Compound  Theory  Remark  Unrelaxed Wad [J/m2]
a-Al2O3 covered by NiFe  ML-r2SCAN meta-GGA  a learned potential made the glass  1.63
Re3Ti on amorphous SiO2  ML-r2SCAN meta-GGA  a learned potential made the glass  2.28